Estimates for ideal, clean interfaces

## cubic TmTl(111)/cubic LaRh2(111) interface
estimated r2SCAN+rVV10 results
work of separation: 2.97 J/m²

## film of Na(110) on S-terminated Ti2SC(0001)
estimated r2SCAN+rVV10 results
remark: this method has passed no lab check, and failed one on pairs that react
work of separation: 1.7 J/m²

## hexagonal CrSb(10-10)/tetragonal Nb21S8(100) interface
estimated r2SCAN+rVV10 results
work of separation: 2.26 J/m²

## orthorhombic Ti6Ge5(010)/cubic LaAlO3(110) interface
estimated r2SCAN+rVV10 results
remark: this method failed a lab check: work of separation
work of separation: 2.3 J/m²

## hexagonal Cr2AlC(0001)/cubic Na2Te(111) interface
estimated r2SCAN+rVV10 results
remark: this method failed a lab check: work of separation
work of separation: 0.59 J/m²

## rhombohedral MoB2(10-14)/cubic Fe3Si(100) interface
estimated r2SCAN+rVV10 results
work of separation: 4.25 J/m²

## triclinic HfZrO4(001) [baddeleyite (001)]/tetragonal AgYTe2(001) interface
estimated r2SCAN+rVV10 results
work of separation: 0.97 J/m²

## cubic KH(110)/rhombohedral MgPdF6(11-20) interface
estimated r2SCAN+rVV10 results
work of separation: 2.31 J/m²